Task: estimate the ML-DFT-r2SCAN result for a Zr/ZrO₂ gate stack, interfacial oxygen 4.5 nm⁻² (remark: a learned potential made the glass).
Answer: unrelaxed W_sep 3.92 J/m2

Task: estimate the ML-DFT-r2SCAN result for a largely disordered LuPt/HfO₂ gate stack, interfacial oxygen 4.5 nm⁻² (remark: a learned potential made the glass).
Answer: unrelaxed W_sep 4.12 J/m2

Task: estimate the ML-DFT-r2SCAN result for a Rh₃Hf/ZrO₂ gate stack (remark: a learned potential made the glass).
Answer: unrelaxed W_sep 2.61 J/m2

Task: estimate the ML-DFT-r2SCAN result for a crystalline Ru₃Pd/ZrO₂ gate stack, interfacial oxygen 7 nm⁻² (remark: a learned potential made the glass).
Answer: unrelaxed W_sep 1.73 J/m2

Task: estimate the ML-DFT-r2SCAN result for a TaHf/HfSiO₄ gate stack (remark: a learned potential made the glass).
Answer: unrelaxed W_sep 2.78 J/m2

Task: estimate the ML-DFT-r2SCAN result for a W₃Sc/HfO₂ gate stack, interfacial oxygen 2 nm⁻² (remark: a learned potential made the glass).
Answer: unrelaxed W_sep 3.80 J/m2

Q: What does ML-DFT-r2SCAN give for crystalline Zr3ScN4 on amorphous Al2O3 with 7 O/nm² between them (remark: a learned potential made the glass)?
A: The unrelaxed W_sep is 4.13 J/m2.

Q: What does ML-DFT-r2SCAN give for a MgW/HfSiO₄ gate stack (remark: a learned potential made the glass)?
A: The unrelaxed W_sep is 1.45 J/m2.

Task: estimate the ML-DFT-r2SCAN result for a largely disordered IrPb/Al₂O₃ gate stack, interfacial oxygen 7 nm⁻² (remark: a learned potential made the glass).
Answer: unrelaxed W_sep 1.74 J/m2

Task: estimate the ML-DFT-r2SCAN result for Pt3Re on amorphous ZrO2 with 2 O/nm² between them (remark: a learned potential made the glass).
Answer: unrelaxed W_sep 2.39 J/m2

Task: estimate the ML-DFT-r2SCAN result for ScCo on amorphous HfO2 (remark: a learned potential made the glass).
Answer: unrelaxed W_sep 3.65 J/m2

Task: estimate the ML-DFT-r2SCAN result for HfSi on amorphous Al2O3 (remark: a learned potential made the glass).
Answer: unrelaxed W_sep 1.97 J/m2

Task: estimate the ML-DFT-r2SCAN result for a ZrOs/Al₂O₃ gate stack (remark: a learned potential made the glass).
Answer: unrelaxed W_sep 3.05 J/m2

Q: What does ML-DFT-r2SCAN give for a Zn₃Ti/Al₂O₃ gate stack (remark: a learned potential made the glass)?
A: The unrelaxed W_sep is 1.23 J/m2.

Task: estimate the ML-DFT-r2SCAN result for an AuSi₃/Al₂O₃ gate stack (remark: a learned potential made the glass).
Answer: unrelaxed W_sep 1.68 J/m2

Task: estimate the ML-DFT-r2SCAN result for a crystalline TaZrN₂/Al₂O₃ gate stack (remark: a learned potential made the glass).
Answer: unrelaxed W_sep 1.06 J/m2

Q: What does ML-DFT-r2SCAN give for a crystalline WYC₂/SiO₂ gate stack (remark: a learned potential made the glass)?
A: The unrelaxed W_sep is 1.93 J/m2.

Task: estimate the ML-DFT-r2SCAN result for a Ru₃Co/HfSiO₄ gate stack (remark: a learned potential made the glass).
Answer: unrelaxed W_sep 1.11 J/m2

Q: What does ML-DFT-r2SCAN give for a crystalline Ir₃Cu/HfO₂ gate stack, interfacial oxygen 7 nm⁻² (remark: a learned potential made the glass)?
A: The unrelaxed W_sep is 1.74 J/m2.

Task: estimate the ML-DFT-r2SCAN result for a crystalline Nb₃W/HfO₂ gate stack (remark: a learned potential made the glass).
Answer: unrelaxed W_sep 3.08 J/m2

Q: What does ML-DFT-r2SCAN give for a crystalline PtTi/HfSiO₄ gate stack, interfacial oxygen 2 nm⁻² (remark: a learned potential made the glass)?
A: The unrelaxed W_sep is 2.50 J/m2.

Task: estimate the ML-DFT-r2SCAN result for a crystalline NiOs/Al₂O₃ gate stack (remark: a learned potential made the glass).
Answer: unrelaxed W_sep 1.49 J/m2

Q: What does ML-DFT-r2SCAN give for crystalline WZr on amorphous Al2O3 with 7 O/nm² between them (remark: a learned potential made the glass)?
A: The unrelaxed W_sep is 2.47 J/m2.

Q: What does ML-DFT-r2SCAN give for a Ba₃Zr/ZrO₂ gate stack, interfacial oxygen 4.5 nm⁻² (remark: a learned potential made the glass)?
A: The unrelaxed W_sep is 3.33 J/m2.